Values estimated by a neural network for real and hypothetical materials (not simulated directly)

We ran ML-DFT-r2SCAN on SrV2Ga9AsIr2Ru (P4mm) and found that its size of the spin polarisation at Fermi level is 1.0 %.
When Y2SiMoO8 (I-4) is calculated with ML-r2SCAN shifted to the HSE06 gap, the Abbe number is 24.3.
We ran ML-DFT-r2SCAN on HfNiF6 (R-3) and found that its lead of parallel spins over the best other order is -2 meV per magnetic atom.
When BaMn3(BO3)4 (R32) is calculated with ML-r2SCAN+U, the spin polarisation of current is 100 %.
We ran ML-DFT-r2SCAN on Ca2Ni5Sn (R3m) and found that its mean interband ε2 from 800 to 2500 nm is 43.6.
When Sr2ErPd4Ge3 (P2/c) is calculated with ML-DFT-r2SCAN, the rms Fermi velocity is 4.10 ×10⁵ m/s.
When ordered W0.75Mo0.25C (P63/mmc) is calculated with ML-DFT-r2SCAN, the states at Fermi level is 0.180 per eV per atom.
We ran ML-DFT-r2SCAN on Y5SrGa2 (Cmmm) and found that its interband ε2 (1 eV) is 32.0.
When Na2Co(TeO3)2 (C2/m) is calculated with ML-DFT-r2SCAN, the r2SCAN gap without the coupling is 2.26 eV.
When CaZn4In2CoF8 (R-3m) is calculated with ML-DFT-r2SCAN, the density is 4.96 g/cm³.
We ran ML-DFT-r2SCAN on ErRh2Ge2 (I4/mmm) and found that its plasmonic quality −ε1/ε2 at 633 nm is 0.12.
When SrNiB2O5 (P21/c) is calculated with ML-DFT-r2SCAN, the universal anisotropy index is 1.41.
We ran ML-r2SCAN+U shifted to the HSE06 gap on ScIn2VO6 (R3) and found that its refractive index at 589 nm is 2.12.
We ran ML-r2SCANh, of the electrons alone, at long wavelengths on Ga2SeS2 (I41md) and found that its birefringence is 0.043.
We ran ML-r2SCAN+rVV10 on MoSe4 (P21) and found that its elastic constant (C33) is 44 GPa.
We ran ML-DFT-r2SCAN on a neutral Ag vacancy in AgZn2ScS4 (I-42m) (Ag-rich) and found that its unrelaxed formation energy is 1.63 eV.